Output of a DFT surrogate for materials that may not exist (not simulated directly)

La4PdPt2Au (R-3m); ML-r2SCAN meta-GGA; plasma frequency 4.59 eV